According to ML-RPBE, the (001) tetragonal Zr₂Si₂OsRu₃ surface (space group No. 119) has an adsorption energy of N by RPBE of -0.76 eV.
At the ML-r²SCAN level, La in Ag at 700 K shows a free energy of segregation to grain boundaries of -0.91 eV.
According to ML-r²SCAN+rVV10 with HSE06 band edges, a film of TiN(001) on PbO(001) (litharge structure) has an electron barrier of 0.05 eV.
At the ML model of a dielectric-dependent hybrid + spin-orbit coupling level, the Y₀.₅Bi₀.₅ScO₃/AgNbO₃ heterojunction on a (001) BiAl₀.₂₅Sc₀.₇₅O₃ substrate (remark: this method failed a lab check) shows a hole barrier from the first layer into the second of 0.08 eV.
According to ML-r²SCAN+rVV10, cubic TaCoIrZn (space group No. 216) has a bulk modulus of 236 GPa.
According to ML-r²SCAN, LiMgPdSi (space group Pm-3m) has an estimated band gap of 0.00 eV.
At the ML-r²SCAN with HSE06 band edges level, an O interstitial in antifluorite Na₂O (remark: further charges may be stable) shows a transition level above valence band (+1/0) of 0.51 eV.
At the ML-r²SCAN level, largely disordered Lu3W on amorphous HfO2 (remark: a learned potential made the glass) shows a unrelaxed work of separation of 4.52 J/m².
At the ML-r²SCAN+rVV10 level, monoclinic Ru₁₂Se₅S₁₅F₈ (space group No. 9) shows an estimated band gap of 0.55 eV.
According to ML-r²SCAN, monoclinic Rb₄RuSeO₃ (space group No. 12) has a shear modulus of 11.3 GPa.
At the ML-r²SCAN+rVV10 with HSE06 band edges level, a film of Ca(111) on BeO(112̄0) (wurtzite structure) shows an electron barrier of 3.75 eV.
According to ML-r²SCAN, Y6Al10Ga11Ag (space group C2/m) has a shear modulus of 38.3 GPa.